Estimated by a model fitted to DFT

According to ML-estimated HSE06 hybrid DFT, a pair made of chromium in an interstitial position and an oxygen self-interstitial (Cr_i–O_i) in ferroelectric orthorhombic HfO2 (remark: shallow levels aren't counted) has an E(+3/+2) - E_VBM of 1.41 eV.
At the ML-estimated HSE06 hybrid DFT level, Mn on Ge's site next to interstitial Cl in α-quartz GeO2 [P3121] (remark: shallow levels aren't counted) shows an E(−1/−2) - E_VBM of 4.69 eV.